Learned estimates of DFT results for possibly hypothetical materials (not first-principles results).

[ML-r²SCAN+rVV10] AlLaBiOxNy glass (Al:La:Bi = 86:7:7, O:N = 68:32) (remark: a learned potential made the glass): Young modulus = 155 GPa
[ML-r2SCAN] non-crystalline Zn0.58W0.21Si0.21 (remark: a learned potential made the glass; the modulus is about 15% above a fully relaxed glass's): Young modulus = 120 GPa
[ML-r²SCAN+rVV10] non-crystalline Mg0.54Y0.46 (remark: a learned potential made the glass): Young modulus = 40.6 GPa
[ML-r²SCAN+rVV10] La0.7Nb0.3O1.8 glass (remark: a learned potential made the glass): Young modulus = 79 GPa
[ML-r²SCAN+rVV10] Ti0.78Hf0.15Nb0.07O2.035 glass (remark: a learned potential made the glass): Young modulus = 125 GPa
[ML-r²SCAN+rVV10] Zn0.44Ga0.37Zr0.12Ge0.07O1.375 glass (remark: a learned potential made the glass): Young modulus = 100 GPa
[ML-r2SCAN] non-crystalline Mg–Ni–Al (70 at.% Mg, 20 at.% Ni and 10 at.% Al) (remark: a learned potential made the glass; the modulus is about 15% above a fully relaxed glass's): Young modulus = 55 GPa
[ML-r²SCAN+rVV10] amorphous Y79Sr21 oxide (remark: a learned potential made the glass): Young modulus = 92 GPa
[ML-r²SCAN+rVV10] amorphous Zn51Si49 (remark: a learned potential made the glass): Young modulus = 77 GPa
[ML-r²SCAN+rVV10] Sn0.83Si0.17O2 glass (remark: a learned potential made the glass): Young modulus = 111 GPa
[ML-r2SCAN] non-crystalline Cu0.89Y0.11 (remark: a learned potential made the glass; the modulus is about 15% above a fully relaxed glass's): Young modulus = 80 GPa
[ML-r²SCAN+rVV10] amorphous Ga50Zn47B3 oxide (remark: a learned potential made the glass): Young modulus = 96 GPa
[ML-r²SCAN+rVV10] Sn0.63Al0.21In0.1Zn0.06O1.785 glass (remark: a learned potential made the glass): Young modulus = 133 GPa
[ML-r²SCAN+rVV10] Si-H-N-C glass (14 at.% H, 9 at.% N and 8 at.% C, balance Si, 2.569 g/cm3) (remark: a learned potential made the glass): Young modulus = 137 GPa
[ML-r²SCAN+rVV10] Si0.65K0.27P0.08O1.635 glass (remark: a learned potential made the glass): Young modulus = 39.3 GPa
[ML-r²SCAN+rVV10] Al0.23B0.39Te0.12Se0.26 glass (remark: a learned potential made the glass): Young modulus = 63 GPa
[ML-r2SCAN] amorphous Co58B35P7 (remark: a learned potential made the glass; the modulus is about 15% above a fully relaxed glass's): Young modulus = 212 GPa
[ML-r²SCAN+rVV10] In0.56Zn0.32Sn0.12O1.4 glass (remark: a learned potential made the glass): Young modulus = 108 GPa
[ML-r2SCAN] non-crystalline Zr0.52W0.3Mo0.06C0.12 (remark: a learned potential made the glass; the modulus is about 15% above a fully relaxed glass's): Young modulus = 113 GPa
[ML-r²SCAN+rVV10] Ge0.22As0.25S0.53 glass (remark: a learned potential made the glass): Young modulus = 19.6 GPa
[ML-r²SCAN+rVV10] Sn0.55Ga0.28Zn0.17O1.69 glass (remark: a learned potential made the glass): Young modulus = 125 GPa
[ML-r2SCAN] Ba0.33N0.67 glass (remark: a learned potential made the glass; the modulus is about 15% above a fully relaxed glass's): Young modulus = 34.5 GPa
[ML-r²SCAN+rVV10] Ge0.51Te0.12Se0.37 glass (remark: a learned potential made the glass): Young modulus = 30.8 GPa
[ML-r²SCAN+rVV10] Mg0.47Ge0.31La0.17Ti0.05O1.445 glass (remark: a learned potential made the glass): Young modulus = 98 GPa